According to ML-r2SCAN, Sr$_{3}$Al$_{2}$In$_{2}$PdF$_{16}$ (P312) has a hole effective mass m$_{h}$* of 10.7 mₑ.
According to ML-r²SCAN+rVV10, the (10-11) surface of NaCd2InS4 (R32) has an ionization energy of 5.65 eV.
According to ML-r2SCAN, K$_{3}$Li$_{3}$P$_{2}$ (P3m1) has a r2SCAN-calculated ε$_{inf}$ of 5.05.
At the ML-r2SCAN level, TcLu$_{2}$O$_{2}$ (I4/mmm) shows a K$_{0}$ of 158 GPa.
At the ML-r²SCAN+U level, Ba$_{3}$Fe$_{2}$TiO$_{8}$ (Ama2) shows an estimated E$_{g}$ of 2.32 eV.
According to ML-r2SCAN, a neutral Sr vacancy ($\mathrm{V_{Sr}}$) in stillwellite-type strontium borophosphate (in the strontium-rich limit) has a formation energy E$_{f}$ of 11.71 eV.
According to ML-r2SCAN, ScF3 (Fd-3m) (temperature: 300) has an average LTC at room temperature excluding isotope scattering, from r2SCAN Boltzmann transport calculations of 4.3 W/m-K.
At the ML-r2SCAN level, LaNi$_{4}$Sb$_{3}$Pt$_{3}$S (P$\bar{3}$m1) shows a K$_{0}$ of 127 GPa.